Machine-learning estimates, not calculations

Q: What does ML-estimated r²SCAN+rVV10 give for MnS(100) [Fm-3m]/Sb2Te3(0001) [R-3m]?
A: The work of separation (WoS) is 0.4 J/m2.

Q: What does ML-estimated r²SCAN+rVV10 give for NaInS2(10-14) [R-3m]/Si3Ge(112) [P-4m2] [diamond structure (110)]?
A: The work of separation (WoS) is 0.75 J/m2.

Task: estimate the ML-estimated r²SCAN+rVV10 result for a film of Pd(111) on Ta-ended tungsten carbide-type TaN(10−11) (remark: this method has passed no lab check, and failed one on pairs that react).
Answer: interfacial cleavage energy 5 J/m2

Q: What does ML-estimated r²SCAN+rVV10 give for Fm-3m Co2FeAl(111) on Fm-3m KH(100) (remark: this method failed a lab check: work of separation)?
A: The work of separation (WoS) is 1.06 J/m2.

Task: estimate the ML-estimated r²SCAN+rVV10 result for ThN(111) [Fm-3m]/GeS(100) [Pnma] (remark: this method failed a lab check: work of separation).
Answer: work of separation (WoS) 2.29 J/m2

Task: estimate the ML-estimated r²SCAN+rVV10 result for Mo3Si(110) [Pm-3n]/TbAs(100) [Fm-3m].
Answer: work of separation (WoS) 2.77 J/m2

Task: estimate the ML-estimated r²SCAN+rVV10 result for HfMo2(100) [Fd-3m]/CaCN2(01-12) [R-3m] (remark: this method failed a lab check: work of separation).
Answer: work of separation (WoS) 1.52 J/m2

Q: What does ML-estimated r²SCAN+rVV10 give for Y4C5(010) [Pbam]/Cu2CdGeS4(010) [Pmn21] (remark: this method failed a lab check: work of separation)?
A: The work of separation (WoS) is 2.78 J/m2.

Task: estimate the ML-estimated r²SCAN+rVV10 result for PtSe2(0001) [P-3m1]/CaCd2As2(0001) [P-3m1] (remark: this method failed a lab check: work of separation).
Answer: work of separation (WoS) 0.49 J/m2

Task: estimate the ML-estimated r²SCAN+rVV10 result for Pnma ZrGe(001) on P63/mmc Nd(0001).
Answer: work of separation (WoS) 2.27 J/m2

Q: What does ML-estimated r²SCAN+rVV10 give for FePd(001) [P4/mmm]/Pt2Si3(10-10) [P63/mmc]?
A: The work of separation (WoS) is 3.53 J/m2.

Task: estimate the ML-estimated r²SCAN+rVV10 result for Ti5Si4(100) [P41212]/Ti2N(110) [P42/mnm].
Answer: work of separation (WoS) 3.87 J/m2